An Er-for-Hf substitution in orthorhombic HfSnO4 (Cmmm) was studied in ML-r2SCAN with HSE06 band edges (remark: further charges may be stable; 4f levels left out), where its (-/0) charge transition level above the VBM equals 0.67 eV.
Within ML-r2SCAN with HSE06 band edges, a Be-for-Al substitution in trigonal MgAl2C2 (P-3m1) (remark: further charges may be stable) is found to have a (-/0) charge transition level above the VBM of 0.04 eV.
Within ML-r2SCAN+rVV10 with HSE06 band edges, N on Se's site in GaSe (P-6m2) (remark: further charges may be stable) is found to have a (-/0) charge transition level above the VBM of 0.21 eV.
Within ML-HSE06, a Se vacancy in tetragonal SrY2ThMgSe7 (I4/mcm) (remark: further charges may be stable) is found to have a (-/0) charge transition level above the VBM of 2.17 eV.
Mg on Sc's site in Sc2O3 (Ia-3) was studied in ML-PBE0 (remark: further charges may be stable), where its (-/0) charge transition level above the VBM equals 1.10 eV.
An Ag-on-S antisite defect in orthorhombic AgZn6AlTe2S6 (Pmn2_1) was studied in ML-HSE06 (remark: further charges may be stable), where its (-/0) charge transition level above the VBM equals 1.81 eV.
C on S's site in BaBiBS4 (C2/m) was studied in ML-DD-RSH-CAM (remark: further charges may be stable), where its (-/0) charge transition level above the VBM equals 1.99 eV.
A Li-for-Sr substitution in monoclinic strontium thiocyanate (C2/c) was studied in ML-DD-RSH-CAM (remark: further charges may be stable), where its (-/0) charge transition level above the VBM equals 1.53 eV.